| compound | symmetry | theory | largest shear d [pC/N] |
|---|---|---|---|
| Ag$_{2}$CdS$_{4}$Ti | Pmn2$_{1}$, orthorhombic | ML-r2SCAN+rVV10 and r2SCAN | 22 |
| CrFe$_{3}$O$_{6}$ | Pc, monoclinic | ML-r2SCAN+U and HSE06 | 6 |
| GaN$_{3}$Sc$_{2}$ | Cm, monoclinic | ML-r²SCAN | 12 |
| HfMgMoO$_{6}$ | P2$_{1}$2$_{1}$2, orthorhombic | ML-r2SCAN+rVV10 and r2SCAN | 7 |
| Cr$_{2}$KO$_{8}$Pr | I$\bar{4}$, tetragonal | ML-r²SCAN | 6 |
| C₃H₃KMnO₆ | #198 | ML-r2SCAN+U+rVV10 and HSE06 | 12 |
| Ca$_{2}$N$_{3}$Sb | Cmc2$_{1}$, orthorhombic | ML-r²SCAN | 33 |
| ordered In$_{0.875}$Ga$_{0.125}$P | F$\bar{4}$3m, cubic | ML-r²SCAN | 0.7 |
| Ba$_{2}$BiCa$_{2}$SbTe | I4mm, tetragonal | ML-r2SCAN+rVV10 and r2SCAN | 1.6 |
| ordered Ta$_{0.5}$Nb$_{0.5}$Ag$_{3}$Se$_{2}$S$_{2}$ | P$\bar{4}$3m, cubic | ML-r2SCAN+rVV10 and r2SCAN | 7 |
| Cs$_{4}$La$_{3}$S$_{4}$Te$_{4}$Y | P$\bar{4}$m2, tetragonal | ML-r²SCAN | 3 |
| BeCd$_{4}$S$_{10}$Zn | Pm, monoclinic | ML-r2SCAN+rVV10 and r2SCAN | 14 |
| Ag$_{2}$MgSe$_{4}$Sn | I$\bar{4}$2m, tetragonal | ML-r2SCAN+rVV10 and r2SCAN | 15 |
| CoHO$_{2}$ | R3m, rhombohedral | ML-r2SCAN+U+rVV10 and HSE06 | 12 |
| GaLaO$_{6}$Te | P4$_{2}$nm, tetragonal | ML-r2SCAN+U | 10 |
| H$_{12}$Li$_{4}$MgN$_{6}$ | C222$_{1}$, orthorhombic | ML-r²SCAN | 1.7 |
| Pt$_{15}$S$_{18}$Sn$_{14}$ | R3, rhombohedral | ML-r2SCAN and PBEsol+U | 3.3 |
| Ag$_{3}$NbSe$_{4}$ | P$\bar{4}$3m, cubic | ML-r2SCAN+rVV10 and r2SCAN | 11 |
| CaGeMg$_{2}$O$_{4}$ | Cc, monoclinic | ML-r²SCAN | 22 |
| CrFe$_{2}$GaO$_{6}$ | P1, triclinic | ML-r2SCAN+U and HSE06 | 10 |
| CaIn$_{4}$S$_{7}$ | Pmn2$_{1}$, orthorhombic | ML-r²SCAN | 23 |
| Ag$_{4}$Ba$_{2}$O$_{4}$S$_{3}$Sn$_{2}$Te | P1, triclinic | ML-r2SCAN+rVV10 and r2SCAN | 22 |
| GaLiO$_{8}$Rh$_{4}$ | F$\bar{4}$3m, cubic | ML-r²SCAN | 0.6 |
| PbTiO4 | Pc | ML-r²SCAN | 29 |